The following values are all machine-learning estimates of the named functional's results, rather than calculations or measurements. Some random noise has been added.

The value we adopt for the ML-r2SCAN+rVV10 relaxed work of adhesion of Cu(111) on Sc-terminated ScB₂(0001) with B at a coverage of 0.50 ML trapped beneath the film (remark: this method has passed no lab check, and failed one on pairs that react) is 3.8 J m⁻².
As for an overlayer of Mg(0001) on CaF₂(111) with Cl at a coverage of 1/4 ML at the buried interface (remark: this method failed a lab check: a work of adhesion's change between two substrates), the relaxed film-substrate work of separation with ML-r2SCAN+rVV10 comes out at 0.34 J m⁻².
For the separation energy per unit area (after relaxation, impurity kept on the side that minimizes the energy) of an interface holding an amount of O equivalent to 0.50 ML between In(101) and Ta₂O₅(111) (remark: not checked against measurements), ML-DFT (r2SCAN) yields about 0.9 J m⁻².
For V(110)/Hf-terminated SrHfO₃(101) with a sheet density of 9.0e14 Ti atoms per cm² between film and substrate (remark: not checked against measurements), the relaxed work of separation (cost per unit area of detaching the film, with the impurity on the more favourable face) expected from ML-DFT (r2SCAN) is about 2.0 J m⁻².
For reference, the ML-r2SCAN+rVV10 interfacial work of separation for an interface holding 8.2e14 B atoms per square centimetre between Ga(010) and Ta-terminated tungsten carbide-type TaN(101̄1) (remark: this method has passed no lab check, and failed one on pairs that react) is 2.8 J m⁻².
In ML-r2SCAN+rVV10, the work of separation after relaxation associated with Os(0001) deposited over 12.5 B atoms per square nanometre on Pt-terminated PtCoO₂(0001) (remark: this method has passed no lab check, and failed one on pairs that react) is about 5.4 J m⁻².
For reference, the ML-DFT (r2SCAN) relaxed separation work for Ag(111) bonded to VSi₂(112̄1) with 0.57 ML of H in between (remark: not checked against measurements) is 1.33 J m⁻².
What does ML-r2SCAN+rVV10 give for the relaxed adhesion energy (work per area to split the interface, minimized over which surface keeps the impurity) of an overlayer of La(111) on HfC(001) with a sheet density of 5.8e14 H atoms per cm² at the buried interface (remark: this method has passed no lab check, and failed one on pairs that react)? 2.04 J m⁻².
The ML-DFT (r2SCAN) data give the relaxed interfacial work of separation for the W(110)/HfC(001) junction incorporating N at a dose of 3.5e14 cm^-2 (remark: not checked against measurements) as 2.79 J m⁻².
